# Estimates from a network trained on simulations for real and hypothetical materials

Mg3Ni4P4 (Immm); ML-r2SCAN, from the Fermi surface; mean intraband plasma frequency 3.67 eV
(111)-oriented ScSr3O surface (Pm-3m); ML-r2SCAN+rVV10; workfunction 3.17 eV
Ru (ruthenium) (P63/mmc), dilute Ge dopant; ML-DFT-r2SCAN; solution energy E_sol (elemental solute reference) 0.22 eV
Pd10Bi18AgIn (P63/mmc); ML-DFT-r2SCAN; bulk modulus 74 GPa